ScS (space group Fm-3m), neutral Sc vacancy, Sc-rich by ML-DFT-r2SCAN => formation energy 0.8 eV
Mn2BiSbO10 (space group Pmmn), (110) facet, from the bulk band edges by ML-DFT-r2SCAN => IP 7.6 eV
ZnCoNiAgP4 (space group R-3m) by ML-DFT-PBEsol => bulk modulus B0 127 GPa
Cd3TiO5 (space group P63/mmc) by ML-DFT-r2SCAN => estimated energy gap 0.8 eV